LiRb2AsS4 (space group Fddd) by ML-r2SCAN+rVV10 and HSE06 → static dielectric constant 6.43
Rb3Ta3O6(BO3)2 (space group P-62m) by ML-r2SCANh → static dielectric constant 35.9
PdLaKS3 (space group C2/c) by ML-r2SCAN meta-GGA → static dielectric constant 14.1
Cs4CuGaTe4 (space group I222) by ML-r2SCAN+rVV10 → static dielectric constant 8.2